{"compound": "monoclinic C7H4N2O2S2", "space_group": "P21/c, #14", "method": "ML-r2SCAN", "high-frequency dielectric constant ε∞ (r2SCAN)": 3.66}
{"compound": "hexagonal Eu4SeCl6", "space_group": "P63mc, #186", "method": "ML-r2SCAN+rVV10 and HSE06", "high-frequency relative permittivity": 3.60}
{"compound": "orthorhombic La4BiO4I", "space_group": "Cmmm, #65", "method": "ML-HSE06", "high-frequency relative permittivity": 6.58}
{"compound": "Ra4Zr3TiO12", "space_group": "P4/mmm", "method": "ML-r2SCAN", "high-frequency dielectric constant ε∞ (r2SCAN)": 4.98}
{"compound": "orthorhombic CuCd2AlTe4", "space_group": "Pmn21, #31", "method": "ML-r2SCAN and r2SCAN+rVV10", "high-frequency relative permittivity": 7.97}
{"compound": "orthorhombic BaTb2O4", "space_group": "Pnma, #62", "method": "ML-PBE0", "high-frequency relative permittivity": 3.81}
{"compound": "monoclinic Be3Al4Ge3As10", "space_group": "Cc, #9", "method": "ML-r2SCAN", "high-frequency relative permittivity": 10.2}
{"compound": "K2Zn(H2P2O7)2·2H2O", "space_group": "P-1", "method": "ML-HSE06", "high-frequency relative permittivity": 2.27}
{"compound": "monoclinic K2CoBr4", "space_group": "P21/c, #14", "method": "ML-HSE06", "high-frequency relative permittivity": 2.80}
{"compound": "CuAsS2", "space_group": "R-3", "method": "ML-r2SCAN", "high-frequency relative permittivity": 10.3}
{"compound": "RbAsSeS5", "space_group": "P21", "method": "ML-r2SCAN", "high-frequency dielectric constant ε∞ (r2SCAN)": 4.82}
{"compound": "rhombohedral GaCO3", "space_group": "R-3c, #167", "method": "ML-r2SCAN+U and HSE06", "high-frequency relative permittivity": 3.34}
{"compound": "Sn3TeSe2", "space_group": "P3m1", "method": "ML-r2SCAN and r2SCAN+rVV10", "high-frequency relative permittivity": 28.6}
{"compound": "PbLa7GaIn7O24", "space_group": "R3", "method": "ML-r2SCAN", "high-frequency dielectric constant ε∞ (r2SCAN)": 4.85}
{"compound": "triclinic C18H28FeN14O2Se2", "space_group": "P-1, #2", "method": "ML-HSE06", "high-frequency relative permittivity": 2.85}
{"compound": "orthorhombic K8Ag4InGa3As8", "space_group": "P222, #16", "method": "ML-r2SCAN", "high-frequency dielectric constant ε∞ (r2SCAN)": 8.7}
{"compound": "cubic KDyCu6O8", "space_group": "Pm-3, #200", "method": "ML-HSE06", "high-frequency relative permittivity": 5.28}
{"compound": "tetragonal ordered CaTe0.75Se0.25", "space_group": "P-4m2, #115", "method": "ML-HSE06", "high-frequency relative permittivity": 3.95}
{"compound": "SrAg2SiSe3S", "space_group": "P1", "method": "ML-r2SCAN and r2SCAN+rVV10", "high-frequency relative permittivity": 6.56}
{"compound": "orthorhombic SrPoO3", "space_group": "Pnma, #62", "method": "ML-HSE06, on the structure from r2SCAN", "ε∞ (HSE06)": 4.56}
{"compound": "tetragonal InYN2", "space_group": "I-42d, #122", "method": "ML-r2SCAN", "high-frequency relative permittivity": 6.35}
{"compound": "monoclinic CaAg2HfO4", "space_group": "P2, #3", "method": "ML-HSE06", "high-frequency relative permittivity": 4.31}
{"compound": "triclinic ZnIn2TeSe3", "space_group": "P1, #1", "method": "ML-r2SCAN and r2SCAN+rVV10", "high-frequency relative permittivity": 7.45}
{"compound": "triclinic Bi4MgCr2O12", "space_group": "P-1, #2", "method": "ML-HSE06", "high-frequency relative permittivity": 5.94}
{"compound": "orthorhombic K2AlOF5", "space_group": "Cmcm, #63", "method": "ML-r2SCAN+U and HSE06", "high-frequency relative permittivity": 1.86}
{"compound": "tetragonal Y2Ti3O7S2", "space_group": "I4mm, #107", "method": "ML-r2SCAN", "high-frequency dielectric constant ε∞ (r2SCAN)": 6.30}
{"compound": "monoclinic Ca2CrTaO6", "space_group": "C2/m, #12", "method": "ML-r2SCAN+U and HSE06", "high-frequency relative permittivity": 4.38}
{"compound": "triclinic La6Y4Te10Se5", "space_group": "P-1, #2", "method": "ML-r2SCAN", "high-frequency dielectric constant ε∞ (r2SCAN)": 8.00}
{"compound": "cubic SnSeSO6", "space_group": "Pa-3, #205", "method": "ML-r2SCAN", "high-frequency relative permittivity": 3.07}
{"compound": "rhombohedral CsZn2(BO3)Cl2", "space_group": "R32, #155", "method": "ML-HSE06", "high-frequency relative permittivity": 2.36}
{"compound": "tetragonal Bi2O2IBr", "space_group": "P4mm, #99", "method": "ML-HSE06", "high-frequency relative permittivity": 6.33}
{"compound": "tetragonal Sr3Er2O5Cl2", "space_group": "I-4, #82", "method": "ML-HSE06", "high-frequency relative permittivity": 3.31}